Output of a DFT surrogate for possibly hypothetical materials (not simulated directly).

We ran ML-r²SCAN on the (0001) surface of Fe2Co3In (space group P-3m1) and found that its work function is 4.41 eV.

When LaMn$_2$NbO$_{11}$OsTh (space group Imm2) is calculated with ML-r2SCAN+U, the static dielectric constant is 39.1.

We ran ML-r²SCAN on the crystalline PtTi–a-SiO$_2$ interface (remark: a learned potential made the glass; this method failed a lab check) and found that its effective work function is 4.06 eV.

We ran ML-HSE06 on Be on B's site in PKU-5 (Al4B6O15) (remark: further charges may be stable) and found that its transition level above valence band (0/-1) is 1.35 eV.

When non-crystalline As$_{17}$Se$_{50}$S$_{33}$ (at.%) is calculated with an ML model of a learned potential, the density is 3.47 g/cm³.

We ran ML-r2SCAN+rVV10 with HSE06 band edges on a Fm$\bar{3}$m BaS(100)/R$\bar{3}$m KLaO$_2$(0001) stack and found that its valence offset (film less substrate) is -1.94 eV.

When F$_9$Hg$_2$MgRb$_3$ (space group P$\bar{3}$m1) is calculated with ML-r²SCAN, the mean electron effective mass is 0.53 m_e.

We ran ML-r2SCAN+rVV10 on Zn7BeSe8 (space group F-43m) and found that its estimated band gap is 2.11 eV.

We ran ML-r²SCAN on CuZnAlO3 (space group I212121) and found that its bulk modulus is 141 GPa.

We ran ML-r2SCAN+U on the (0001) surface plane of Bi$_2$S$_3$ (space group R$\bar{3}$c) and found that its surface energy is 0.16 J/m2.

We ran ML-HSE06 on MoO$_6$Ra$_3$ (space group R3) and found that its electronic permittivity is 4.19.

We ran ML-r²SCAN on C$_2$Hf$_2$SnTi (space group P6$_3$/mmc) and found that its formation energy is -0.91 eV/atom.

We ran ML-r²SCAN on hexagonal Sm₃LiSiS₇ (space group P6₃) (calculated at 300 K) and found that its isotopically pure lattice thermal conductivity is 2.52 W/(m K).

We ran ML-r²SCAN on Ti2Ga3 on InGaAs2(110) and found that its interface energy is 0.81 J/m².

We ran ML-r²SCAN on the (10$\bar{1}$2) surface plane of AsBeSc$_2$Se (space group P$\bar{6}$m2) and found that its surface energy is 1.11 J/m2.

When MgSc$_2$Sr$_8$Ti$_{10}$ (space group P4/nmm) is calculated with ML-r²SCAN, the plasma frequency is 1.75 eV.

We ran ML-r²SCAN on Ge$_2$LuNi (space group Pca2$_1$) and found that its shear modulus is 52 GPa.

When AgLuO$_{14}$S$_4$ (space group P2$_1$/c) is calculated with ML-r²SCAN, the formation energy is -1.63 eV/atom.

We ran ML-r²SCAN on N$_4$Zr$_3$ (space group C2/m) (remark: without LO-TO splitting) and found that its highest zone-center phonon frequency is 744 cm-1.

When a Pna2$_1$ MgGeN$_2$(100)/R$\bar{3}$m CaCN$_2$(11$\bar{2}$0) stack is calculated with ML-r2SCAN+rVV10 with HSE06 band edges, the valence offset (film less substrate) is 0.05 eV.

When InLa$_2$Se (space group Cmcm) is calculated with ML-PBEsol, the phonon-limited resistivity at 300 K is 66 μΩ cm.

We ran ML-r2SCAN+rVV10 on R-3m RbSmO2(10-14) on I41/amd CaCrO4(100) (remark: this method failed a lab check) and found that its work of separation is 0.57 J/m².

When P-3m1 ZrS2(0001) on R3m InSe(0001) is calculated with ML-r2SCAN+rVV10 with HSE06 band edges, the valence offset (film less substrate) is -1.08 eV.

When non-crystalline Sb$_{31}$Te$_{18}$S$_{51}$ (at.%) is calculated with ML-r2SCAN+rVV10 (remark: a learned potential made the glass), the Young's modulus is 20.7 GPa.

We ran ML-r2SCAN with HSE06 band edges on Au3In on Ge(111) (remark: this method failed a lab check) and found that its electron barrier is 0.71 eV.

When non-crystalline Ge$_{37}$Sb$_{23}$P$_8$Se$_{32}$ (at.%) is calculated with ML-r2SCAN+rVV10 (remark: a learned potential made the glass), the formation energy is -0.01 eV/atom.

We ran ML-r2SCAN+rVV10 on Re(0001) on B-ended ScB2(0001) (aluminium diboride structure) (remark: this method failed a lab check) and found that its work of separation is 6.01 J/m².

When the crystalline IrTc–a-ZrO$_2$ interface, with 4.5 O/nm² at the interface is calculated with ML-r²SCAN (remark: a learned potential made the glass; this method failed a lab check), the effective work function is 4.98 eV.

When non-crystalline Ta$_{0.91}$W$_{0.09}$O$_{1.117}$N$_{0.952}$ is calculated with ML-r2SCAN with HSE06's shift (remark: a learned potential made the glass; this method failed a lab check), the estimated Tauc gap is 3.15 eV.

We ran ML-r²SCAN on the (230) surface plane of Be$_2$CaP$_2$ (space group Pmn2$_1$) (from the bulk band edges) and found that its ionization energy is 4.12 eV.

When Cs2Sn2O3 (space group R-3m) is calculated with ML-r²SCAN, the mean electron effective mass is 0.52 m_e.

When non-crystalline Ge$_{18}$Se$_{27}$S$_{55}$ (at.%) is calculated with ML-r2SCAN with HSE06's shift (remark: a learned potential made the glass; this method failed a lab check), the estimated Tauc gap is 2.11 eV.